Rough figures, taken from calculations and perturbed at random

{"compound": "CoSi2 (cobalt disilicide)", "space_group": "Fm-3m", "system": "diffusion of Co-site Zr via Co vacancies, fluorite-type", "method": "approximate r²SCAN", "ΔEm for 3D migration [eV]": 2.27}
{"compound": "InGaAs2", "space_group": "P-4m2", "system": "Sb migration by the vacancy mechanism, ordered zinc-blende, on As's site, paired with a vacancy of As, charge +1", "method": "approximate HSE", "ΔEm for 3D migration [eV]": 2.81}
{"compound": "HfSiO4", "space_group": "I41/amd", "system": "N migration by the interstitial mechanism, zircon-type, charge +3", "method": "approximate HSE", "ΔEm for 3D migration [eV]": 2.81}
{"compound": "SnO2 (tin dioxide)", "space_group": "P4_2/mnm", "system": "Na diffusing interstitially, rutile, q = +1", "method": "approximate HSE", "Em along [0 0 1] [eV]": 0.6}